1. melt-quenched amorphous Sn0.51In0.32Ga0.17O1.75: ML-r2SCAN+rVV10 (remark: a learned potential made the glass) density ρ 6.52 g/cm³
2. melt-quenched amorphous Ge0.21Te0.29Se0.5: ML-r2SCAN+rVV10 (remark: a learned potential made the glass) density ρ 4.65 g/cm³
3. melt-quenched amorphous Ge0.19Sb0.19Te0.62: ML-r2SCAN+rVV10 (remark: a learned potential made the glass) density ρ 5.69 g/cm³
4. melt-quenched amorphous Si0.56Zr0.44O2: ML-r2SCAN+rVV10 (remark: a learned potential made the glass) density ρ 3.54 g/cm³
5. melt-quenched amorphous Sn0.36Ga0.21Ge0.43: ML-r2SCAN+rVV10 (remark: a learned potential made the glass) density ρ 5.82 g/cm³
6. melt-quenched amorphous Ta0.52Y0.24Zr0.24O2.14: ML-r2SCAN+rVV10 (remark: a learned potential made the glass) density ρ 6.92 g/cm³
7. melt-quenched amorphous Ge0.16As0.2S0.64: ML-r2SCAN+rVV10 (remark: a learned potential made the glass) density ρ 2.84 g/cm³
8. melt-quenched amorphous Ge0.42Te0.34Se0.24: ML-r2SCAN+rVV10 (remark: a learned potential made the glass) density ρ 5.08 g/cm³
9. melt-quenched amorphous Fe0.53P0.47: ML-r2SCAN (remark: a learned potential made the glass) density ρ 5.98 g/cm³
10. melt-quenched amorphous Si0.58Hf0.42O2: ML-r2SCAN+rVV10 (remark: a learned potential made the glass) density ρ 4.92 g/cm³
11. melt-quenched amorphous Ge0.17As0.4Te0.24Se0.19: ML-r2SCAN+rVV10 (remark: a learned potential made the glass) density ρ 4.89 g/cm³
12. melt-quenched amorphous Bi0.53Ta0.42Al0.05O1.92: ML-r2SCAN+rVV10 (remark: a learned potential made the glass) density ρ 8.18 g/cm³